## glassy tantalum niobium lanthanum oxide (Ta0.49Nb0.28La0.23O2.27)
ML-r2SCAN+rVV10 results
remark: a learned potential made the glass
mass density ρ_m: 6.51 g/cc